Surrogate-model predictions

* CdTe in F-43m, interstitial P diffusion, zinc-blende, charge +3: estimated r2SCAN long-range migration barrier 0.91 eV
* ZnO in P63mc, As interstitial in charge state +5, wurtzite: ML-predicted HSE06 migration barrier 1.81 eV
* CaF2, diffusing As interstitials [-1], fluorite-type: ML-estimated HSE06 hopping barrier for long-range diffusion 0.72 eV
* wurtzite GaN, mobile interstitial H, q = -1: ML-HSE06 rate-limiting migration barrier 1.69 eV
* ZnSe, vacancy-mediated P_Se (V_Se partner) in the 0 charge state, zinc-blende: ML-estimated HSE06 activation energy for migration 1.98 eV
* SiC in F-43m, Ta migration by the interstitial mechanism, 3C, charge +3: estimated r2SCAN migration barrier 2.09 eV